These calculated values have been blurred a little, so none is exact

crystal & case & method & binding energy Eb ((Na_Zn–V_S)^{•} from Na_Zn′ + V_S^{••}, energy released on pairing) [eV] \\
\hline
sphalerite (zinc monosulfide) & Na_Zn-V_S complex & approximate DFT-HSE06 & 1.06 \\